- BiLuO3/La0.5Y0.5LuO3 on SrTiO3(001): an ML model of a dielectric-dependent hybrid + SOC (remark: this method failed a lab check) hole barrier from BiLuO3 into La0.5Y0.5LuO3 0.61 eV
- β-Ga2O3/β-(Al0.625Ga0.375)2O3 heterojunction (substrate: β-Al0.5Ga1.5O3(−201)): an ML model of a dielectric-dependent hybrid + SOC (remark: this method failed a lab check) hole barrier from β-Ga2O3 into β-Al1.25Ga0.75O3 0.30 eV
- sodium antimonate/K0.5Ag0.5Nb0.75Sb0.25O3 heterojunction (substrate: La0.5Bi0.5ScO3(001)): an ML model of a dielectric-dependent hybrid + SOC (remark: this method failed a lab check) hole barrier from NaSbO3 into K0.5Ag0.5Nb0.75Sb0.25O3 -0.60 eV
- β-Al0.5In0.5GaO3/β-Al0.75In0.25GaO3 heterojunction (substrate: β-In0.25Ga1.75O3(−201)): an ML model of a dielectric-dependent hybrid + SOC (remark: this method failed a lab check) hole barrier from β-Al0.5In0.5GaO3 into β-Al0.75In0.25GaO3 0.30 eV
- bismuth scandate/strontium hafnate heterojunction (substrate: SrZr0.75Ti0.25O3(001)): an ML model of a dielectric-dependent hybrid + SOC (remark: this method failed a lab check) hole barrier from BiScO3 into SrHfO3 1.20 eV
- β-Ga2O3/β-AlGaO3 heterojunction (substrate: β-Al1.5Ga0.5O3(010)): an ML model of a dielectric-dependent hybrid + SOC (remark: this method failed a lab check) hole barrier from β-Ga2O3 into β-AlGaO3 0.03 eV
- Sr0.5Pb0.5Zr0.25Hf0.75O3/PbZr0.5Hf0.5O3 heterojunction (substrate: Ca0.5Pb0.5SnO3(001)): an ML model of a dielectric-dependent hybrid + SOC (remark: this method failed a lab check) hole barrier from Sr0.5Pb0.5Zr0.25Hf0.75O3 into PbZr0.5Hf0.5O3 0.07 eV
- Ba0.5Pb0.5TiO3/K0.5Na0.5TaO3 heterojunction (substrate: BaTiO3(001)): an ML model of a dielectric-dependent hybrid + SOC (remark: this method failed a lab check) hole barrier from Ba0.5Pb0.5TiO3 into K0.5Na0.5TaO3 0.95 eV
- La0.5Bi0.5ScO3/Ba0.5Sr0.5Zr0.75Sn0.25O3 heterojunction (substrate: Ba0.5Pb0.5TiO3(001)): an ML model of a dielectric-dependent hybrid + SOC (remark: this method failed a lab check) hole barrier from La0.5Bi0.5ScO3 into Ba0.5Sr0.5Zr0.75Sn0.25O3 1.44 eV
- lead titanate/potassium niobate heterojunction (substrate: NdScO3(001)): an ML model of a dielectric-dependent hybrid + SOC (remark: this method failed a lab check) hole barrier from PbTiO3 into KNbO3 0.91 eV
- potassium tantalate/K0.5Na0.5TaO3 heterojunction (substrate: LaScO3(001)): an ML model of a dielectric-dependent hybrid + SOC (remark: this method failed a lab check) hole barrier from KTaO3 into K0.5Na0.5TaO3 -0.01 eV
- β-(Al0.25Ga0.75)2O3/β-(In0.25Ga0.75)2O3 heterojunction (substrate: β-Ga2O3(−201)): an ML model of a dielectric-dependent hybrid + SOC (remark: this method failed a lab check) hole barrier from β-Al0.5Ga1.5O3 into β-In0.5Ga1.5O3 -0.32 eV